Machine-learning estimates.

ML-HSE06 run on Ca3Cu3(VO4)4(100) [C2/c, #15], from the bulk band edges finished: electron affinity = 3.96 eV
ML-r²SCAN+rVV10 run on RbBaVSe4(10-1) [P2_1/m, #11], from the bulk band edges finished: electron affinity = 3.26 eV